Output of a DFT surrogate (not calculations)

SrSn2Ni2 (No. 139); ML-r²SCAN; formation enthalpy -0.39 eV per atom